Formula & Space group & Method & Result \\
\hline
La$_2$Cu$_4$Pt$_5$ & Fmmm & ML-r2SCAN & maximum Drude plasma frequency 3.66 eV \\
V$_9$Sb$_7$O$_{32}$ & P$\bar{1}$ & ML-r²SCAN+U & conduction-band density-of-states effective mass 6.1 m0 \\